Estimated by a model fitted to DFT

hexagonal CdS(0001)B/CaCd₂Sb₂(0001) interface by estimated r2SCAN+rVV10 -> ideal work of separation 0.73 J m⁻²
Ir(110)/Nb(110) interface by estimated r2SCAN+rVV10 -> ideal work of separation 6.47 J m⁻²
TiGa₃(101)/MnPd(110) interface by estimated r2SCAN+rVV10 -> ideal work of separation 3.1 J m⁻²
ScB₂(10-11)/CoGa₃(001) interface by estimated r2SCAN+rVV10 -> ideal work of separation 2.98 J m⁻²
HoS(100)/Pd₄Se(100) interface by estimated r2SCAN+rVV10 -> ideal work of separation 2.65 J m⁻²
MgAu(110)/Mo₂N(001) interface by estimated r2SCAN+rVV10 -> ideal work of separation 2.22 J m⁻²
LiGa(100)/Mg(10-10) interface by estimated r2SCAN+rVV10 -> ideal work of separation 1.43 J m⁻²
Zr₂Si(001)/tetragonal MoO₂(001) interface by estimated r2SCAN+rVV10 -> ideal work of separation 4.35 J m⁻²
AgMg(110) bonded to SrF₂(111) by estimated r2SCAN+rVV10 (remark: this method failed a lab check: a work of adhesion's change between two substrates) -> ideal work of separation 0.43 J m⁻²
LuPd(110)/NbRu(101) interface by estimated r2SCAN+rVV10 -> ideal work of separation 3.28 J m⁻²
V₃B₂(201)/BiOI(001) interface by estimated r2SCAN+rVV10 (remark: this method failed a lab check: work of separation) -> ideal work of separation 0.67 J m⁻²
Gd₃NbO₇(010)/Ge₂ON₂(110) interface by estimated r2SCAN+rVV10 -> ideal work of separation 1.6 J m⁻²